Machine-learning estimates, not calculations

At the ML-predicted HSE level, Ga on Si's site next to H on C's site in 4H-SiC in P63mc (remark: shallow levels aren't counted) shows a transition level above valence band (-1/-2) of 1.98 eV. According to estimated HSE, the (Ti_Al–Cd_Al) defect complex in AlN (remark: shallow levels aren't counted) has a transition level above valence band (-1/-2) of 5.56 eV. At the ML-estimated HSE level, the (Ni_i–W_Hf) defect complex in monoclinic HfO2 shows a binding energy (positive if they attract) (between neutral defects) of 0.48 eV. According to ML-HSE, N on Si's site next to interstitial Na in β-Si3N4 in P63/m (remark: shallow levels aren't counted) has a transition level above valence band (0/-1) of 2.87 eV. At the ML-estimated HSE level, F on P's site next to Mg on In's site in zinc-blende InP in F-43m shows a binding energy (positive if they attract) (Fermi level at mid-gap) of 1.19 eV. At the ML-predicted HSE level, the (F_i–Mo_Sn) defect complex in cassiterite (SnO2) (remark: shallow levels aren't counted) shows a transition level above valence band (+2/+1) of 0.1 eV. According to estimated HSE, the (Zr_Hf–Al_Si) defect complex in HfSiO4 in I41/amd, #141 (remark: shallow levels aren't counted) has a transition level below conduction band (+1/0) of 7.06 eV. At the estimated HSE level, the (H_i–Cu_i) defect complex in anatase TiO2 in I41/amd, #141 shows a binding energy (positive if they attract) (Cu_i(+1) + H_i(+1) → Cu_i–H_i(+2)) of 0.04 eV. According to ML-estimated HSE, the (Ta_Ga–O_N) defect complex in GaN has a binding energy (positive if they attract) (between neutral defects) of 0.28 eV. According to ML-HSE, the (Cu_i–Se_Si) defect complex in Si has a binding energy (positive if they attract) (between neutral defects) of 0.78 eV. At the ML-predicted HSE level, a vacancy of O next to interstitial C in monoclinic ZrO2 in P21/c shows a binding energy (positive if they attract) (v_O(+2) + C_i(+2) → v_O–C_i(+4)) of 0.58 eV. According to estimated HSE, interstitial Co next to interstitial vanadium (V, which isn't a vacancy) in C in Fd-3m has a binding energy (positive if they attract) (Co_i(+1) + vanadium_i(+1) → Co_i–vanadium_i(+2)) of -0.01 eV.